compound  symmetry  system  theory  remark  (0/1-) thermodynamic transition level above the valence band edge [eV]
Zr2SeS3  C2/m, No. 12  Nb_Zr  ML-HSE06 hybrid DFT  further charges may be stable  1.3
lanthanum oxide  P-3m1, No. 164  Cl_O  ML-r2SCAN meta-GGA  further charges may be stable  5.0
Na3YPu2Te6  C2/m, No. 12  v_Te  ML-DD-RSH-CAM  further charges may be stable  2.0
Ga2AlSb3  I-4m2, No. 119  Mg_Al  ML-r²SCAN+rVV10 with HSE06 band edges  further charges may be stable  0.0
Ba2OTe  P4/nmm, No. 129  N_O  ML-HSE06 hybrid DFT  further charges may be stable  1.8
SrCuScSe2S  Cmcm, No. 63  Ga_Sr  ML-r²SCAN with HSE06 band edges  further charges may be stable  0.6
Hg3In2S6  R3, No. 146  v_Hg  ML-HSE06 hybrid DFT  further charges may be stable  0.8
AgIn2PSe2  I-4m2, No. 119  O_Se  ML-HSE06 hybrid DFT  further charges may be stable  1.1
BeGeP2  Pna21, No. 33  v_P  ML-HSE06 hybrid DFT  further charges may be stable  1.0
palladium nitrate  P21/c, No. 14  F_O  ML-DD-RSH-CAM  further charges may be stable  3.5
Sb2Te2S  R-3m, No. 166  C_Te  ML-r²SCAN+rVV10 with HSE06 band edges  further charges may be stable  0.1
Al4BiAs3  P-43m  Ni on Bi's site  ML-DD-RSH-CAM  further charges may be stable  0.3